Estimated by a model fitted to DFT

HfO2 in P21/c, migration of interstitial Cu, monoclinic, charge 0 / ML-predicted r2SCAN / migration barrier 1.99 eV
SiC in P63mc, tungsten hopping via vacancies, 4H, on C's site, paired with a vacancy of C, charge 0 / estimated r2SCAN / migration barrier 4.99 eV
zinc-blende GaP, substitutional Si on the Ga sublattice diffusing with a Ga vacancy with charge -2 / ML-HSE06 / migration barrier 2.66 eV
bulk 2H-MoS2, F in interstitial configuration, q = +1 / ML-r2SCAN / migration enthalpy 1.14 eV
SnO in P4/nmm, interstitially diffusing Si [+2], tetragonal / estimated r2SCAN / migration enthalpy 1.09 eV
zinc-blende ZnSe, F_Se with a neighbouring V_Se carrying total charge +3 / ML-predicted r2SCAN / hopping barrier for long-range diffusion 1.6 eV
Ge in Fd-3m, vacancy-mediated niobium diffusion, diamond-cubic, on Ge's site, paired with a vacancy of Ge, charge +1 / ML-estimated r2SCAN / activation energy for migration 1.57 eV
SiGe in F-43m, S_i with charge -2, ordered zinc-blende / ML-estimated HSE06 / migration barrier 1.33 eV
Sc2O3 in Ia-3, migration of interstitial antimony, bixbyite, charge -1 / surrogate r2SCAN / migration barrier 1.27 eV
anatase TiO2, Fe_Ti-V_Ti pair [0] / ML-r2SCAN / energy barrier for diffusion (excluding formation) 2.42 eV
GeO2 in P3121, Se migration by the vacancy mechanism, α-quartz, on O's site, paired with a vacancy of O, charge 0 / estimated r2SCAN / migration barrier 3.47 eV
Y2O3, interstitial Na atom, q = +1, bixbyite / ML-predicted r2SCAN / diffusion barrier 1.42 eV
zinc-blende AlAs, vacancy-assisted Nb on Al sites (with V_Al) [-1] / ML-r2SCAN / migration barrier 2.03 eV
Si, Al in interstitial configuration with charge +3, diamond-cubic / ML-estimated HSE06 / migration energy 1.19 eV
CdTe, vacancy-assisted O on Te sites (with V_Te) in the -2 charge state, zinc-blende / ML-estimated r2SCAN / diffusion barrier 1.86 eV
TiN in Fm-3m, Ru migration by the vacancy mechanism, rock-salt, on N's site, paired with a vacancy of N / surrogate r2SCAN / long-range migration barrier 3.69 eV
SrTiO3 in I4/mcm, F migration by the interstitial mechanism, tetragonal, charge -1 / ML-r2SCAN / activation energy for migration 1.2 eV
SnO2 in P42/mnm, migration of interstitial In, rutile, charge +1 / ML-estimated HSE06 / activation energy for migration 0.54 eV
C, Ru_i^+1, diamond-cubic / estimated r2SCAN / kinetic barrier to long-range diffusion 1.93 eV
CaF2 in Fm-3m, Ge hopping via vacancies, fluorite-type, on Ca's site, paired with a vacancy of Ca, charge -2 / ML-HSE06 / migration barrier 1.67 eV
GaAs, W interstitial [+4], zinc-blende / ML-r2SCAN / activation energy for migration 1.81 eV
YOF in R-3m, Sb migration by the interstitial mechanism, rhombohedral, charge +5 / estimated r2SCAN / kinetic barrier to long-range diffusion 3.12 eV
tetragonal ZrO2, interstitial Ti atom in charge state +4 / ML-predicted r2SCAN / long-range migration barrier 2.51 eV